Surrogate-model predictions (not first-principles results)

Ca₂BeAs₂(1 0 0) in I4̄2d, tetragonal / ML-r2SCAN+rVV10 / surface energy per unit area 0.91 J m⁻²
GaAs/In₀.₀₆₂₅Al₀.₆₂₅Ga₀.₃₁₂₅As₀.₈₇₅Sb₀.₁₂₅ heterojunction, coherently strained to (001)-oriented InP / ML-HSE06 + spin-orbit coupling (remark: this method failed a lab check) / valence-band offset (GaAs minus In₀.₀₆₂₅Al₀.₆₂₅Ga₀.₃₁₂₅As₀.₈₇₅Sb₀.₁₂₅) 0.26 eV